{"formula": "β-Al₀.₂₅In₀.₂₅Ga₁.₅O₃/β-In₀.₅Ga₁.₅O₃ heterojunction on β-Al₁.₅In₀.₅O₃(−201)", "xc": "an ML model of a dielectric-dependent hybrid + spin-orbit coupling", "remark": "this method failed a lab check", "ΔE_c (β-In₀.₅Ga₁.₅O₃ relative to β-Al₀.₂₅In₀.₂₅Ga₁.₅O₃) [eV]": -0.3}
{"formula": "K0.5Ag0.5NbO3/BiInO3 on PbSnO3(001)", "xc": "an ML model of a dielectric-dependent hybrid + spin-orbit coupling", "remark": "this method failed a lab check", "ΔE_c (BiInO₃ relative to K₀.₅Ag₀.₅NbO₃) [eV]": 1.1}
{"formula": "YInO₃/LaAl₀.₅Sc₀.₅O₃ heterojunction on BaTiO₃(001)", "xc": "an ML model of a dielectric-dependent hybrid + spin-orbit coupling", "remark": "this method failed a lab check", "ΔE_c (LaAl₀.₅Sc₀.₅O₃ relative to YInO₃) [eV]": 1.3}
{"formula": "BiScO₃/SrSnO₃ heterojunction on Ca₀.₅Pb₀.₅SnO₃(001)", "xc": "an ML model of a dielectric-dependent hybrid + spin-orbit coupling", "remark": "this method failed a lab check", "ΔE_c (SrSnO₃ relative to BiScO₃) [eV]": -0.5}
{"formula": "SrSnO3/CaSnO3 on PbHf0.75Sn0.25O3(001)", "xc": "an ML model of a dielectric-dependent hybrid + spin-orbit coupling", "remark": "this method failed a lab check", "ΔE_c (CaSnO₃ relative to SrSnO₃) [eV]": 0.2}
{"formula": "PbSnO3/AgTaO3 on KTaO3(001)", "xc": "an ML model of a dielectric-dependent hybrid + spin-orbit coupling", "remark": "this method failed a lab check", "ΔE_c (AgTaO₃ relative to PbSnO₃) [eV]": 0.2}
{"formula": "β-Al₀.₇₅In₀.₂₅GaO₃/β-Al₁.₂₅In₀.₅Ga₀.₂₅O₃ heterojunction on β-AlGaO₃(010)", "xc": "an ML model of a dielectric-dependent hybrid + spin-orbit coupling", "remark": "this method failed a lab check", "ΔE_c (β-Al₁.₂₅In₀.₅Ga₀.₂₅O₃ relative to β-Al₀.₇₅In₀.₂₅GaO₃) [eV]": -0.2}
{"formula": "Sr₀.₅Pb₀.₅Zr₀.₂₅Ge₀.₇₅O₃/BiInO₃ heterojunction on LaScO₃(001)", "xc": "an ML model of a dielectric-dependent hybrid + spin-orbit coupling", "remark": "this method failed a lab check", "ΔE_c (BiInO₃ relative to Sr₀.₅Pb₀.₅Zr₀.₂₅Ge₀.₇₅O₃) [eV]": 0.2}
{"formula": "BaZrO₃/Ba₀.₅Pb₀.₅TiO₃ heterojunction on SrTiO₃(001)", "xc": "an ML model of a dielectric-dependent hybrid + spin-orbit coupling", "remark": "this method failed a lab check", "ΔE_c (Ba₀.₅Pb₀.₅TiO₃ relative to BaZrO₃) [eV]": -1.4}
{"formula": "LaGa₀.₇₅Sc₀.₂₅O₃/LaAlO₃ heterojunction on KNbO₃(001)", "xc": "an ML model of a dielectric-dependent hybrid + spin-orbit coupling", "remark": "this method failed a lab check", "ΔE_c (LaAlO₃ relative to LaGa₀.₇₅Sc₀.₂₅O₃) [eV]": -1.0}
{"formula": "LaAl₀.₅Lu₀.₅O₃/NaTa₀.₇₅Nb₀.₂₅O₃ heterojunction on SrTiO₃(001)", "xc": "an ML model of a dielectric-dependent hybrid + spin-orbit coupling", "remark": "this method failed a lab check", "ΔE_c (NaTa₀.₇₅Nb₀.₂₅O₃ relative to LaAl₀.₅Lu₀.₅O₃) [eV]": -2.9}
{"formula": "BiGaO₃/PbHf₀.₅Ti₀.₅O₃ heterojunction on LaGaO₃(001)", "xc": "an ML model of a dielectric-dependent hybrid + spin-orbit coupling", "remark": "this method failed a lab check", "ΔE_c (PbHf₀.₅Ti₀.₅O₃ relative to BiGaO₃) [eV]": 0.1}
{"formula": "β-Al₁.₅In₀.₅O₃/β-Al₀.₅Ga₁.₅O₃ heterojunction on β-In₀.₅Ga₁.₅O₃(010)", "xc": "an ML model of a dielectric-dependent hybrid + spin-orbit coupling", "remark": "this method failed a lab check", "ΔE_c (β-Al₀.₅Ga₁.₅O₃ relative to β-Al₁.₅In₀.₅O₃) [eV]": -0.4}
{"formula": "β-Al₀.₅In₀.₅GaO₃/β-Ga₂O₃ heterojunction on β-In₀.₅Ga₁.₅O₃(−201)", "xc": "an ML model of a dielectric-dependent hybrid + spin-orbit coupling", "remark": "this method failed a lab check", "ΔE_c (β-Ga₂O₃ relative to β-Al₀.₅In₀.₅GaO₃) [eV]": -0.3}
{"formula": "β-Al₀.₇₅Ga₁.₂₅O₃/β-Al₁.₅In₀.₅O₃ heterojunction on β-Al₀.₂₅Ga₁.₇₅O₃(001)", "xc": "an ML model of a dielectric-dependent hybrid + spin-orbit coupling", "remark": "this method failed a lab check", "ΔE_c (β-Al₁.₅In₀.₅O₃ relative to β-Al₀.₇₅Ga₁.₂₅O₃) [eV]": 0.1}
{"formula": "PbZr0.75Ti0.25O3/SrZr0.75Hf0.25O3 on BaSn0.5Ti0.5O3(001)", "xc": "an ML model of a dielectric-dependent hybrid + spin-orbit coupling", "remark": "this method failed a lab check", "ΔE_c (SrZr₀.₇₅Hf₀.₂₅O₃ relative to PbZr₀.₇₅Ti₀.₂₅O₃) [eV]": 1.5}
{"formula": "Sr0.5Ca0.5Zr0.5Ti0.5O3/PbTiO3 on CaZr0.5Ge0.5O3(001)", "xc": "an ML model of a dielectric-dependent hybrid + spin-orbit coupling", "remark": "this method failed a lab check", "ΔE_c (PbTiO₃ relative to Sr₀.₅Ca₀.₅Zr₀.₅Ti₀.₅O₃) [eV]": -0.9}
{"formula": "BaZr₀.₇₅Sn₀.₂₅O₃/SrSn₀.₇₅Ti₀.₂₅O₃ heterojunction on PrScO₃(001)", "xc": "an ML model of a dielectric-dependent hybrid + spin-orbit coupling", "remark": "this method failed a lab check", "ΔE_c (SrSn₀.₇₅Ti₀.₂₅O₃ relative to BaZr₀.₇₅Sn₀.₂₅O₃) [eV]": -0.6}
{"formula": "β-Al₀.₇₅In₀.₂₅GaO₃/β-AlGaO₃ heterojunction on β-Al₀.₇₅In₀.₅Ga₀.₇₅O₃(−201)", "xc": "an ML model of a dielectric-dependent hybrid + spin-orbit coupling", "remark": "this method failed a lab check", "ΔE_c (β-AlGaO₃ relative to β-Al₀.₇₅In₀.₂₅GaO₃) [eV]": 0.2}
{"formula": "β-Al₁.₂₅In₀.₂₅Ga₀.₅O₃/β-Al₁.₅In₀.₅O₃ heterojunction on β-Al₀.₇₅In₀.₅Ga₀.₇₅O₃(010)", "xc": "an ML model of a dielectric-dependent hybrid + spin-orbit coupling", "remark": "this method failed a lab check", "ΔE_c (β-Al₁.₅In₀.₅O₃ relative to β-Al₁.₂₅In₀.₂₅Ga₀.₅O₃) [eV]": 0.1}
{"formula": "BaTiO₃/LaScO₃ heterojunction on BaSnO₃(001)", "xc": "an ML model of a dielectric-dependent hybrid + spin-orbit coupling", "remark": "this method failed a lab check", "ΔE_c (LaScO₃ relative to BaTiO₃) [eV]": 2.7}
{"formula": "PbSnO₃/KTa₀.₅Sb₀.₅O₃ heterojunction on LaGa₀.₂₅Sc₀.₇₅O₃(001)", "xc": "an ML model of a dielectric-dependent hybrid + spin-orbit coupling", "remark": "this method failed a lab check", "ΔE_c (KTa₀.₅Sb₀.₅O₃ relative to PbSnO₃) [eV]": 0.8}
{"formula": "BaTiO₃/LaAl₀.₇₅Y₀.₂₅O₃ heterojunction on SrZrO₃(001)", "xc": "an ML model of a dielectric-dependent hybrid + spin-orbit coupling", "remark": "this method failed a lab check", "ΔE_c (LaAl₀.₇₅Y₀.₂₅O₃ relative to BaTiO₃) [eV]": 2.7}
{"formula": "SrSnO₃/LaScO₃ heterojunction on LaIn₀.₂₅Y₀.₇₅O₃(001)", "xc": "an ML model of a dielectric-dependent hybrid + spin-orbit coupling", "remark": "this method failed a lab check", "ΔE_c (LaScO₃ relative to SrSnO₃) [eV]": 2.7}